Estimates, from a fitted model

Nominal ML-estimated atomic volume of the neodymium thorium sulfide NdThS: 26.8 Å³/atom